Calculated results with some random noise added

Crystal & Symmetry & Case & Method & Remark & Result \\
\hline
rutile GeO2 & P42/mnm, No. 136 & substitutional Al on the Ge site neighboring substitutional Al on the Ge site (Al(Ge)–Al(Ge)) & approximate HSE06 hybrid DFT & - & pairing energy (> 0 is attractive) for Fermi energy at mid-gap -0.42 eV \\
ferroelectric orthorhombic HfO2 & - & substitutional Y on the Hf site neighboring the H interstitial (Y(Hf)–H(i)) & approximate HSE06 hybrid DFT & - & pairing energy (> 0 is attractive) for Y(Hf)^{×} + H(i)^{•} ⇌ (Y(Hf)-H(i))^{•} -0.16 eV \\
cubic Y2O3 & Ia-3 & interstitial O next to interstitial O & approximate HSE06 hybrid DFT & - & donor level (0/+1) above E_v 1.24 eV \\
cubic ZnTe & - & substitutional Cl on the Te site neighboring substitutional Cl on the Te site (Cl(Te)–Cl(Te)) & approximate HSE06 hybrid DFT & the host may rearrange around Cl_Te–Cl_Te(0); the host may rearrange around Cl_Te(-1) & pairing energy (> 0 is attractive) for Cl(Te)′ + Cl(Te)^{•} ⇌ (Cl(Te)-Cl(Te))^{×} 0.65 eV \\
cubic GaP (gallium phosphide) & F-43m, No. 216 & As(i) diffusion, zinc-blende, singly positive & approximate HSE06 hybrid DFT & - & ΔE_m for 3D migration 0.86 eV \\
4H-SiC & P63mc, No. 186 & substitutional F on the C site neighboring the N interstitial (F(C)–N(i)) & approximate HSE06 hybrid DFT & F_C–N_i can rearrange into a lower defect; N_i can rearrange into a lower defect & pairing energy (> 0 is attractive) for F(C)^{•} + N(i)^{×} ⇌ (F(C)-N(i))^{•} 3.97 eV \\
monoclinic HfZrO4 (hafnium zirconium oxide) & Pc, No. 7 & vacancy on the Hf sublattice neighboring the H interstitial (V(Hf)–H(i)), ordered alloy structure & approximate HSE06 hybrid DFT & the host may rearrange around v_Hf–H_i(0); v_Hf(0) can rearrange into a lower defect; the host may rearrange around v_Hf(0); v_Hf can rearrange into a lower defect & pairing energy (> 0 is attractive) for neutral defects 4.74 eV \\
diamond cubic Si & Fd-3m & S on Si's site next to Se on Si's site & approximate HSE06 hybrid DFT & - & donor level (0/+1) below E_c 0.34 eV \\
C & Fd-3m & Be on C's site next to S on C's site & approximate HSE06 hybrid DFT & - & acceptor level (-1/0) below E_c 0.06 eV \\
zincblende InP & - & substitutional Cd on the In site neighboring substitutional Mg on the In site (Cd(In)–Mg(In)) & approximate HSE06 hybrid DFT & the host may rearrange around Cd_In–Mg_In(0) & pairing energy (> 0 is attractive) for Fermi energy at the valence band edge -0.01 eV \\
wurtzite GaN & P63mc & O on N's site next to interstitial H & approximate HSE06 hybrid DFT & - & pairing energy (> 0 is attractive) for neutral defects 1.58 eV \\
h-BN & P63/mmc & B on N's site next to a vacancy of N & approximate HSE06 hybrid DFT & - & pairing energy (> 0 is attractive) for B(N)^{×} + V(N)^{×} ⇌ (B(N)-V(N))^{×} 2.24 eV \\
hexagonal MoS2 (molybdenum sulfide) & P63/mmc, No. 194 & Hf(i) diffusion, bulk 2H, net charge 0 & approximate r2SCAN meta-GGA & In r2SCAN a form with the displaced host atom further from the guest, or the host further rearranged, lies up to 0.3 eV below the lowest compact form; If the spin changes on the way, to 2 unpaired electrons, the barrier in r2SCAN could be as low as 1.14 eV & migration barrier within the (0 0 1) plane 1.13 eV \\
β-Si3N4 & - & substitutional C on the Si site neighboring substitutional Hf on the Si site (C(Si)–Hf(Si)) & approximate HSE06 hybrid DFT & - & pairing energy (> 0 is attractive) for C(Si)^{•} + Hf(Si)^{×} ⇌ (C(Si)-Hf(Si))^{•} 1.16 eV \\
hexagonal La2O3 & P-3m1, No. 164 & substitutional F on the O site neighboring substitutional N on the O site (F(O)–N(O)) & approximate HSE06 hybrid DFT & the host may rearrange around F_O–N_O(+6); F_O–N_O(+6) may not be converged; the host may rearrange around N_O(+5); N_O(+5) may not be converged & pairing energy (> 0 is attractive) for F(O)^{•} + N(O)^{•••••} ⇌ (F(O)-N(O))^{••••••} -0.56 eV \\
cubic Sc2O3 (scandium oxide) & Ia-3, No. 206 & diffusion of the Fe(Sc)-V(Sc) complex, bixbyite, triply negative, unpaired electrons: 5 & approximate r2SCAN meta-GGA & - & ΔE_m for 3D migration 2.34 eV \\